At the ML-r²SCAN with HSE06 band edges level, the EuSi<sub>2</sub>/Ge(111) interface (remark: this method failed a lab check) shows a Φ<sub>Bn</sub> of 0.54 eV.

According to ML-r²SCAN with HSE06 band edges, ErZn12 on AlSb(001) (remark: this method failed a lab check; 4f levels left out) has a Φ<sub>Bn</sub> of 0.88 eV.

At the ML-r²SCAN with HSE06 band edges level, the TiB/ZnO(000-1) interface (remark: this method failed a lab check) shows a Φ<sub>Bn</sub> of -0.09 eV.

At the ML-r²SCAN with HSE06 band edges level, the Ni<sub>4</sub>B<sub>3</sub>/diamond(110) interface (remark: this method failed a lab check) shows a Φ<sub>Bn</sub> of 4.39 eV.

At the ML-r²SCAN with HSE06 band edges level, the Nb<sub>3</sub>Ge/SiGe(110) interface (remark: this method failed a lab check) shows a Φ<sub>Bn</sub> of 0.55 eV.

According to ML-r²SCAN with HSE06 band edges, the GdB<sub>6</sub>/GaN(10-10) interface (remark: this method failed a lab check; 4f levels left out) has a Φ<sub>Bn</sub> of 0.72 eV.

At the ML-r²SCAN with HSE06 band edges level, NbS on O-terminated diamond(001) (remark: this method failed a lab check) shows a Φ<sub>Bn</sub> of 2.90 eV.

At the ML-r²SCAN with HSE06 band edges level, the Ta<sub>3</sub>Sn/GaN(000-1) interface (remark: this method failed a lab check) shows a Φ<sub>Bn</sub> of 0.94 eV.

According to ML-r²SCAN with HSE06 band edges, the TiGe<sub>2</sub>/AlN(10-10) interface (remark: this method failed a lab check) has a Φ<sub>Bn</sub> of 2.27 eV.

At the ML-r²SCAN with HSE06 band edges level, the IrO<sub>2</sub>/Si(001) interface, with Mo segregation (remark: this method failed a lab check) shows a Φ<sub>Bn</sub> of 0.57 eV.

According to ML-r²SCAN with HSE06 band edges, the Y<sub>3</sub>Si<sub>5</sub>/4H-SiC(000-1) interface (remark: this method failed a lab check) has a Φ<sub>Bn</sub> of 2.08 eV.

At the ML-r²SCAN with HSE06 band edges level, the NiSb/CdZnTe<sub>2</sub>(110) interface (remark: this method failed a lab check) shows a Φ<sub>Bn</sub> of 0.78 eV.